Estimated by a model fitted to DFT

Fm-3m VH2(111) on Im-3m Li(100)
functional: ML-predicted r2SCAN+rVV10
work of separation per unit area: 1.31 J m-2

CaMoO4(112) on RbLuO2(10-14)
functional: ML-predicted r2SCAN+rVV10
work of separation per unit area: 0.87 J m-2

PtSi(100) on TbPO4(100)
functional: ML-predicted r2SCAN+rVV10
remark: this method failed a lab check: work of separation
work of separation per unit area: 1.3 J m-2

Pm-3n V3Si(110) on P212121 Rb2S5(001)
functional: ML-predicted r2SCAN+rVV10
remark: this method failed a lab check: work of separation
work of separation per unit area: 4.14 J m-2

I-42d CuGaS2(110) on Pbcn Rh2S3(001)
functional: ML-predicted r2SCAN+rVV10
work of separation per unit area: 0.89 J m-2

Tm(0001) on PtSn2(110)
functional: ML-predicted r2SCAN+rVV10
work of separation per unit area: 2.87 J m-2

LaCu2(0001) on trigonal GeO2(10-10)
functional: ML-predicted r2SCAN+rVV10
remark: this method failed a lab check: work of separation
work of separation per unit area: 3.77 J m-2

R-3m CdCN2(01-12) on Fm-3m NaBr(110)
functional: ML-predicted r2SCAN+rVV10
work of separation per unit area: 0.4 J m-2

YPd3(110) on W5Si3(100)
functional: ML-predicted r2SCAN+rVV10
work of separation per unit area: 3.27 J m-2

Hf(10-10) on TiB2(0001)
functional: ML-predicted r2SCAN+rVV10
work of separation per unit area: 7.93 J m-2

RbN3(001) on InAs(100)
functional: ML-predicted r2SCAN+rVV10
work of separation per unit area: 0.81 J m-2

TaB(010) on CrSi2(10-10)
functional: ML-predicted r2SCAN+rVV10
remark: this method failed a lab check: work of separation
work of separation per unit area: 5.05 J m-2

TaB(010) on CdZnTe2(100) [zincblende (110)]
functional: ML-predicted r2SCAN+rVV10
remark: this method failed a lab check: work of separation
work of separation per unit area: 2.28 J m-2

DyH2(111) on BaTiF6(11-20)
functional: ML-predicted r2SCAN+rVV10
remark: this method failed a lab check: work of separation
work of separation per unit area: 1.04 J m-2

CaH2(011) on BaB2Se6(001)
functional: ML-predicted r2SCAN+rVV10
work of separation per unit area: 0.42 J m-2

CaAgP(10-10) on AgBr(111)
functional: ML-predicted r2SCAN+rVV10
work of separation per unit area: 1.7 J m-2